Estimates, from a fitted model

Each compound, then its ML-estimated dielectric constant
KCeO<sub>2</sub>: 15
TbFeS3: 21
Sr<sub>0.9955</sub>Pr<sub>0.003</sub>Ti<sub>0.08</sub>Zr<sub>0.92</sub>O<sub>3</sub>: 45
Ca<sub>8</sub>Tb<sub>8</sub>Er<sub>2</sub>O<sub>23</sub>: 20
TaTiFeO<sub>6</sub>: 38
OBr2: 5.7
K<sub>2</sub>TbPWO<sub>8</sub>: 10
CuSnO3: 11